# Machine-learning estimates for materials that may not exist

Calculations on Ba₂Nb₂O₇ (Cmcm) with ML-r²SCANh yield an electronic permittivity of 4.33. With ML-r²SCAN+U, we obtain for the (1 2 0) surface of Ba₂PrV₃O₁₁ (P2₁/c) (from the bulk band edges) (remark: 4f levels left out) an ionization energy of 7.35 eV. Calculations on Ta₀.₅₂Ge₀.₄₈O₁.₃₅N₀.₆₁ glass with ML-hybrid DFT (HSE06) (remark: a learned potential made the glass) yield an estimated gap with tail states of 3.32 eV. With ML-r²SCAN+rVV10, we obtain for amorphous Zr68Hf32 oxynitride with 15% N (remark: a learned potential made the glass) a Young's modulus of 148 GPa. Calculations on Cu3Au(111) on Sn-ended Ti2SnC(0001) (211 MAX structure) with ML-r²SCAN+rVV10 (remark: this method failed a lab check) yield a work of separation of 2.24 J/m². With ML-HSE06 + SOC, we obtain for the junction between ZnSe and Hg₀.₃₁₂₅Mg₀.₆₈₇₅S₀.₉₃₇₅Te₀.₀₆₂₅ grown on Si₀.₂₅Ge₀.₇₅(001) (remark: this method failed a lab check) an electron barrier from the first layer into the second of -0.55 eV. With ML-DFT (r2SCAN), we obtain for the (0 1 0) surface of Ag₂Te₄O₁₁ (P1̄) (from the bulk band edges) an ionization energy of 6.33 eV. Calculations on Ga₂TeSe₂ (I4₁md) (absolute temperature 300 K) with ML-r²SCAN+rVV10 yield an isotopically pure lattice thermal conductivity of 3.16 W/(m K). Calculations on amorphous As43Te45Se12 with ML-r²SCAN+D3 (remark: a learned potential made the glass) yield a formation energy of 0.10 eV/atom. With ML-DFT (r2SCAN), we obtain for the NbCrN/InGaAs₂(110) interface an interface energy of 0.50 J/m². Calculations on RaSr3Co4O12 (P1) with ML-r²SCAN+U and PBEsol+U yield a static permittivity of 18.5. Calculations on the (11-20) surface of Hf3S4 (P63/m) with ML-DFT (r2SCAN) yield a surface energy of 0.96 J/m2. With ML-r²SCAN+rVV10, we obtain for Yb₂NiO₄ (P4₁22) a shear modulus of 64 GPa. Calculations on β-PbF₂(110) on an orthorhombic LaOS(111) substrate with ML-r²SCAN+rVV10 (remark: this method failed a lab check) yield a work of separation of 0.85 J/m². With ML-DFT (r2SCAN), we obtain for Sr2MgAl7 (P-4m2) a bulk modulus of 55 GPa. Calculations on Cr₄BSe₈ (P6/mmm) with ML-hybrid DFT (HSE06) yield an estimated band gap of 0.00 eV.